Machine-learning estimates, not calculations

CaCu5-type YCo$_5$(0001) deposited on tetragonal ZrS(001); ML-predicted r2SCAN+rVV10; work of separation (WoS): 2.06 J m-2
Pm-3m TiTc(110) on P63/mmc Be(10-11); ML-predicted r2SCAN+rVV10; work of separation (WoS): 4.28 J m-2
Fm-3m Cu(100) on Fm-3m KBr(100); ML-predicted r2SCAN+rVV10 (remark: this method failed a lab check: work of separation); work of separation (WoS): 0.39 J m-2
NaCl-type TbAs(100) deposited on tetragonal BaTe$_3$(001); ML-predicted r2SCAN+rVV10 (remark: this method failed a lab check: work of separation); work of separation (WoS): 0.55 J m-2
orthorhombic Y$_4$C$_5$(010) deposited on cubic Li$_2$AgSb(110); ML-predicted r2SCAN+rVV10 (remark: this method failed a lab check: work of separation); work of separation (WoS): 1.55 J m-2
zircon-type YVO$_4$(100) deposited on tetragonal HgCdTe$_2$(100) [zincblende (110)]; ML-predicted r2SCAN+rVV10; work of separation (WoS): 0.59 J m-2
Pt(001) bonded to rutile-type TiO$_2$(110); ML-predicted r2SCAN+rVV10 (remark: this method failed a lab check: a work of adhesion's change between two substrates); interfacial cleavage energy: 1.12 J m-2
TiSi$_2$(021) [Cmcm] deposited on cubic TmMg(110); ML-predicted r2SCAN+rVV10; work of separation (WoS): 2.83 J m-2
L12 VRh$_3$(100) deposited on monoclinic AlNbO$_4$(20-1); ML-predicted r2SCAN+rVV10 (remark: this method failed a lab check: work of separation); work of separation (WoS): 1.22 J m-2
fluorite-type PtIn$_2$(111) deposited on trigonal Sm$_2$O$_2$Se(01-11); ML-predicted r2SCAN+rVV10 (remark: this method failed a lab check: work of separation); work of separation (WoS): 0.68 J m-2
cubic TiRu(110) deposited on orthorhombic Cu$_3$Sn(021); ML-predicted r2SCAN+rVV10; work of separation (WoS): 3.25 J m-2
orthorhombic BaB$_2$Se$_6$(001) deposited on orthorhombic PtO$_2$(010); ML-predicted r2SCAN+rVV10; work of separation (WoS): 0.85 J m-2
Zn(0001) on GeO2(100) (rutile structure); ML-predicted r2SCAN+rVV10 (remark: this method failed a lab check: a work of adhesion's change between two substrates); interfacial cleavage energy: 0.41 J m-2
A15 Nb$_3$Te(100) deposited on cubic MgPd(110); ML-predicted r2SCAN+rVV10; work of separation (WoS): 2.37 J m-2
I4/mmm ZrAl3(101) on Im-3m V(100); ML-predicted r2SCAN+rVV10; work of separation (WoS): 3.65 J m-2
cubic BaMoO$_3$(110) deposited on body-centered cubic Ta(100); ML-predicted r2SCAN+rVV10; work of separation (WoS): 3.02 J m-2